Values estimated by a neural network for possibly hypothetical materials (not calculations):

ML-r2SCAN meta-GGA run on CsBaRh₃Pb₇Au₃ [Cmcm] finished: bulk elastic modulus = 42.2 GPa